Estimates, from a fitted model

For each compound: ML-estimated electrical resistivity [μΩ cm]; ML-estimated enthalpy of formation [eV per atom]; ML-estimated linear thermal expansion coefficient [10⁻⁶/K]
S2Mg5, 23.6, -0.9, 20.0
InGe, 46.5, 0.03, 14.5
K0.04Li0.96Sb6, 58, -0.14, 17.7
vanadium arsenide V₂As₃, 250, -0.45, 11.6
tantalum titanium indium carbide TaTiInC, 33.4, -0.63, 8.5
Co-In compound Co₀.₆In₂.₄, 43.6, -0.06, 17.0
cerium manganese boride CeMnB₄, 81, -0.64, 7.5
zirconium nickel antimonide Zr₃Ni₁₀Sb₁₀, 64, -0.49, 12.5
NiSbO, 28.8, -0.8, 11.3
Sr-Cd-Sn compound SrCd₂Sn, 51, -0.40, 22.8
tin tungsten sulfide Sn₄W₂S, 125, -0.10, 11.6
Sm(Sb₃Mo)₄, 205, -0.23, 11.1
MnSiNi₂, 33.7, -0.44, 13.1
Pr₃SNb, 159, -0.8, 11.6
Er-Nb compound ErNb₃, 58, -0.01, 8.7
praseodymium tin arsenide PrSn₂As₂ (I4/mmm), 82, -0.70, 14.7
Tm₂SeO, 95, -2.6, 12.7
scandium cobalt germanide ScCo₂Ge₂, 28.5, -0.56, 11.8
Y3ZnSn, 140, -0.62, 11.6
Co₀.₂₅TiS₀.₀₄Se₁.₉₆, 350, -1.2, 14.7
Ga-Co-Bi compound Ga₇Co₂Bi₃ (C2/c), 101, -0.14, 15.8
EuNb2Sb2, 166, -0.61, 11.2
Ir-Ga compound Ir₂Ga₃, 78, -0.46, 10.6
calcium strontium palladium phosphide Ca₀.₁Sr₀.₉Pd₃P, 48.4, -0.8, 14.4
Rh-Pb compound RhPb₃ (P4₂/mnm), 102, -0.15, 17.7
EuBa0.1Mn0.9Bi2, 148, -0.61, 18.8
scandium nickel phosphide ScNi₃P₂, 83, -0.9, 12.3
HfZrTaTiN₄, 43.4, -1.7, 8.3
Mo₂Te₄V, 537, -0.38, 11.6
strontium bromide Sr₃Br, 39.5, -0.9, 30.4
P4/mcc NbSe4, 85, -0.62, 13.6
zirconium nitride Zr₃N₂, 66, -1.6, 7.2